Estimates, from a fitted model

Parameter used for N4Ti3 — ML-estimated band gap: 0.88 electron-volts
Does anyone have the ML-estimated α_L of CrRb2SnTe4 handy?
It's 22.4 10⁻⁶/K.
C3Se2 is known to have a room-temperature ML-estimated Debye temperature of 171 K.
As discussed, the ML-estimated linear thermal expansion coefficient of MnTi0.7Ge0.3O4 is 6.9 ppm/°C.
Al6As features an ML-estimated Young's modulus of 100 gigapascals.
Typical ML-estimated band gap of Al3As2LiSe2: 1.94 eV
Panel (b): B6Ge5V11, room-temperature ML-estimated bulk modulus 222 GPa.
Just to confirm, the room-temperature ML-estimated melting point of MgPPrS is 1953 K.
The room-temperature ML-estimated energy gap of Au2Br9Dy comes to 2.0 eV.
Recall that the ML-estimated band gap of Cs0.6Rb0.4Sr2Nb3S10 is 1.83 eV.
The reference value for the ML-estimated atomic volume of C4IrY3 is 14.13 Å³.
Correction: the ML-estimated atomic volume of Ca3Dy3SbSi2O14 is 13.10 Å³.